Estimates for ideal, clean interfaces

We ran surrogate r²SCAN+rVV10 on NdPt2 (100) grown on Pt (110) and found that its work of separation per unit area is 4.5 J/m^2.